Surrogate-model predictions for possibly hypothetical materials (not calculations).

β-AlIn<sub>0.5</sub>Ga<sub>0.5</sub>O<sub>3</sub>/β-Al<sub>1.5</sub>Ga<sub>0.5</sub>O<sub>3</sub> heterojunction grown on β-Ga<sub>2</sub>O<sub>3</sub>(001) / an ML model of a dielectric-dependent hybrid + SOC (remark: this method failed a lab check) / electron barrier from the first layer into the second 1.12 eV
Ca4NiZn3 in Pmm2 / ML-r2SCAN / shear modulus 16.3 GPa
amorphous S-Ag-Se-In (29 at.% Ag, 18 at.% Se and 10 at.% In, balance S) / ML-r2SCAN+rVV10 (remark: a learned potential made the glass) / Young's modulus 34.5 GPa
Te(10-10) on PrOBr(001) / ML-r2SCAN+rVV10 with HSE06 band edges (remark: 4f levels left out) / valence offset (film less substrate) 3.04 eV